Estimates, from a fitted model

ML-estimated ε_0:
CaW0.9Mo0.1O4 11
BaTiO4 17
SeF4 7.0
BaVNO2 16
CrFe(PbO3)2 40
GdTiNbO6 (gadolinium titanium niobate) [Pnma, orthorhombic] 36
Ca2La6GdNb3O20 30
Cs3TmBr6 6.8
CaGeN2 15
LaAlNiO4 [I4/mmm, tetragonal] 21
AlKSe2 7.9
CsKCl2 5.7
Ba1.94Sr0.06EuNbO6 40
Ba2.94Sr0.06MgNb2O9 [P-3m1] 34
Sr2Mn3MoAs2S4 16
Cs2NO3Cl 5.4